* Ba2CoIr3Zn4 (P-4m2): ML-DFT (r2SCAN) Ranganathan–Ostoja-Starzewski anisotropy index 0.9
* Sr3CaLa4Ge6Ir4Pt2 (R-3m): ML-DFT (r2SCAN) Ranganathan–Ostoja-Starzewski anisotropy index 0.8
* Ag2Au3Ge (P21/m): ML-DFT (r2SCAN) Ranganathan–Ostoja-Starzewski anisotropy index 2.0
* OS (R3m): ML-DFT (r2SCAN) Ranganathan–Ostoja-Starzewski anisotropy index 2.7
* HfGa3Si2Pt2 (P-4m2): ML-DFT (r2SCAN) Ranganathan–Ostoja-Starzewski anisotropy index 0.7
* Y2ZnAuAl6 (P4mm): ML-DFT (r2SCAN) Ranganathan–Ostoja-Starzewski anisotropy index 0.28
* HoOs2Al2 (I4/mmm): ML-DFT (r2SCAN) Ranganathan–Ostoja-Starzewski anisotropy index 1.8
* Ga4Bi3Se (I4/mmm): ML-r2SCAN+rVV10 Ranganathan–Ostoja-Starzewski anisotropy index 1.5
* Mg2IrNi (Fm-3m): ML-DFT (r2SCAN) Ranganathan–Ostoja-Starzewski anisotropy index 1.4
* Mg3Ti2Ni10Mo3 (Immm): ML-DFT (r2SCAN) Ranganathan–Ostoja-Starzewski anisotropy index 0.7
* V6ZnAl (Amm2): ML-DFT (r2SCAN) Ranganathan–Ostoja-Starzewski anisotropy index 0.5
* Ca7Be2N6 (C2/m): ML-DFT (r2SCAN) Ranganathan–Ostoja-Starzewski anisotropy index 1.4